ML-r²SCAN+rVV10 gives Al2SrSe4 [No. 97] (temperature: 300) an average lattice thermal conductivity κL at room temperature without isotope scattering (Boltzmann transport equation, r2SCAN) of 2.84 W/mK.
ML-r²SCAN+rVV10 gives Pd2FrCl8 [No. 10] a predicted bandgap of 0.00 eV.
ML-r²SCAN+rVV10 gives non-crystalline germanium-antimony-tellurium-selenium (16 at.% Ge, 13 at.% Sb, 57 at.% Te and 14 at.% Se) (remark: a learned potential made the glass) an energy of formation from the elements of 0.00 eV atom⁻¹.
ML-r2SCAN predicts that the (11-22) facet of RuCaTeO6 [No. 149] (from the bulk band edges) has an E_vac − E_VBM of 5.60 eV.
ML-r²SCAN+rVV10 with HSE06 band edges predicts that Pd(111) deposited on YVO4(110) has an n-SBH of 0.76 eV.
ML-r2SCAN gives crystalline Ru3W on amorphous HfO2 (remark: a learned potential made the glass) an unrelaxed work of adhesion of 2.07 J m⁻².
ML-r²SCAN with HSE06 band edges gives Mo3P deposited on Ge(111) (remark: this method failed a lab check) an n-SBH of 0.63 eV.
ML-RPBE gives the (001) facet of Ga2Nb6N [No. 123] a RPBE ΔE_ads(*H) of -0.43 eV.
an ML model of a dielectric-dependent hybrid+SOC predicts that a β-(InxGa1−x)2O3 (x = 0.125)/β-Al0.75In0.5Ga0.75O3 heterostructure on β-Ga2O3(001) (remark: this method failed a lab check) has an electron barrier from β-In0.25Ga1.75O3 into β-Al0.75In0.5Ga0.75O3 of 0.21 eV.
ML-r2SCAN predicts that Mg2NbPd3Sb3 [Cc] has a predicted bandgap of 0.35 eV.
ML-r2SCAN gives rhombohedral europium oxide fluoride (at 300 kelvin) a κL (isotopically pure) of 8.7 W/mK.
ML-HSE06+SOC gives an InxGa1−xAs (x = 0.9375)/GaAs1−xSbx (x = 0.9375) heterostructure on GaSb(001) (remark: this method failed a lab check) an electron barrier from In0.9375Ga0.0625As into GaAs0.0625Sb0.9375 of 0.79 eV.
ML-r2SCAN predicts that the (011) facet of IrTi5 [No. 65] has a surface energy σ of 2.11 J m⁻².
ML-HSE06 predicts that Mo2WO2S4 [No. 8] has a predicted bandgap of 1.65 eV.
ML-r2SCAN predicts that SnAlPd6 [No. 123] has a predicted bandgap of 0.00 eV.
ML-r2SCAN gives BaS4O13 [No. 15] an ε_inf of 2.38.